Pr2Pt4Zn3(101) slab (Cmce, No. 64) by ML-r2SCAN+rVV10 -> work function 3.85 eV
SrMg4Ir(101) slab (Pmma, No. 51) by ML-r2SCAN -> work function 2.84 eV
Pd15B2(2-1-12) slab (P-31c, No. 163) by ML-r2SCAN+rVV10 -> work function 5.02 eV
Sr2Al4Fe3Pt15(10-1) slab (Pm, No. 6) by ML-r2SCAN -> work function 4.06 eV
Hf19Ge5(101) slab (P2/m, No. 10) by ML-r2SCAN -> work function 3.77 eV
Si2SnOs3W3(210) slab (Pnma, No. 62) by ML-r2SCAN -> work function 4.72 eV
W2N (P-31m), (11-21) surface by ML-r2SCAN -> work function 4.69 eV
Sc2C(01-13) slab (P-3m1, No. 164) by ML-r2SCAN -> work function 3.10 eV
Sc2HfAl6(10-11) slab (P6/mmm, No. 191) by ML-r2SCAN -> work function 4.04 eV
Cu2CSe3(010) slab (Cmc21, No. 36) by ML-r2SCAN -> work function 5.19 eV
CrNiC (Pbcm), (110) surface by ML-r2SCAN -> work function 4.45 eV
TaNi2Ti(010) slab (Cmcm, No. 63) by ML-r2SCAN -> work function 4.26 eV